ML-estimated atomic volume [Ba3Ge4Au] = 31 Å³/atom
- Fe5Sn2P3: ML-estimated volume per atom ~ 13.8 Å³/atom
"LiAl3Si","ML-estimated mean atomic volume","17.9 Å³ per atom"